Neither calculated nor measured, every value below is a machine-learned model's estimate of what the named method would find. Some random noise has been added.

The value we adopt for the surrogate r2SCAN+rVV10 relaxed work of adhesion of Sr(001)/Ti-ended Mn5Si3-type Ti5Si3(0001) with O at a coverage of 1 ML between film and substrate (remark: this method has passed no lab check, and failed one on pairs that react) is 1.51 J/m².
With the surrogate HSE06 functional, the neutral-pair binding energy (positive when the pair is more stable than its separate neutral parts) for the Sc_i defect immediately neighbouring interstitial Fe in SiGe works out to 1.2 eV.
Applied to the Ta(110)-on-AlN(11-20) (wurtzite structure) interface carrying Al at 3.1 atoms per nm² (remark: not checked against measurements), surrogate r2SCAN gives the relaxed work of separation (cost per unit area of detaching the film, with the impurity on the more favourable face) as about 2.2 J/m2.
Surrogate r2SCAN+rVV10 | an overlayer of Re(0001) on X1 oxyorthosilicate-type La2SiO5(-101) with F impurities at 1.2e15 cm⁻² at the buried interface (remark: this method failed a lab check: a work of adhesion's change between two substrates) | relaxed work of adhesion | about 1.20 J/m2
The surrogate HSE06 pair dissociation energy (energy needed to split the neutral pair into isolated neutral defects) for Li at a site normally held by Si in the first coordination shell of a single Mg atom replacing Si in silicon is 2.61 eV.
